Learned estimates of DFT results for real and hypothetical materials (not first-principles results)

Compound	Space group	Case	Theory	Remark	Result
H1 Na1 O9 Si3 Sr2	No. 2	In_Si defect	ML-HSE06	further charges may be stable	(1−/0) charge transition level above the VBM 1.40 eV
Zr₃GeO₈(001) [I4̄2m]/AlP(110) [F4̄3m] stack	-	-	ML-r²SCAN+rVV10 with HSE06 band edges	-	valence band offset (Zr₃GeO₈ relative to AlP) -2.95 eV
bilayer of LaCuP₂Se₆	-	-	ML-r²SCAN+rVV10	this method failed a lab check	work of separation W_sep 0.265 J m-2
Ag1 As1 La2 O5	No. 36	-	ML-r²SCAN	-	hole effective mass m_p* 2.13 m_e